compound & theory & remark & result \\
\hline
AlSb0.5625As0.4375/AlAs heterojunction (substrate: Zn0.125Cd0.875Te(001)) & ML-HSE06+SOC & this method failed a lab check & valence band offset ΔE_v (positive if lower in AlAs) 0.19 eV \\
InP0.0625Sb0.9375/MgSe0.75Te0.25 on GaSb(001) & ML-HSE06+SOC & this method failed a lab check & valence band offset ΔE_v (positive if lower in MgSe0.75Te0.25) 2.06 eV \\
Cd0.5Mg0.5S0.4375Se0.5625/Cd0.375Hg0.625S heterojunction (substrate: InP(001)) & ML-HSE06+SOC & this method failed a lab check & valence band offset ΔE_v (positive if lower in Hg0.625Cd0.375S) -0.44 eV \\
In0.1875Al0.125Ga0.6875As/ZnSe heterojunction (substrate: Hg0.1875Zn0.8125S(001)) & ML-HSE06+SOC & this method failed a lab check & valence band offset ΔE_v (positive if lower in ZnSe) 0.98 eV \\
In0.9375Al0.0625As0.375P0.625/In0.125Ga0.875As0.875P0.125 heterojunction (substrate: InP(001)) & ML-HSE06+SOC & this method failed a lab check & valence band offset ΔE_v (positive if lower in In0.125Ga0.875As0.875P0.125) -0.36 eV \\
In0.6875Ga0.3125As0.75P0.25/ZnTe heterojunction (substrate: GaSb(001)) & ML-HSE06+SOC & this method failed a lab check & valence band offset ΔE_v (positive if lower in ZnTe) 0.14 eV \\
Ga0.4375Al0.5625P/Al0.5625Ga0.4375As0.6875P0.3125 heterojunction (substrate: GaP(001)) & ML-HSE06+SOC & this method failed a lab check & valence band offset ΔE_v (positive if lower in Al0.5625Ga0.4375As0.6875P0.3125) -0.53 eV \\
ZnTe/Zn0.5Cd0.3125Mg0.1875Te heterojunction (substrate: CdTe(110)) & ML-HSE06+SOC & this method failed a lab check & valence band offset ΔE_v (positive if lower in Zn0.5Cd0.3125Mg0.1875Te) 0.20 eV \\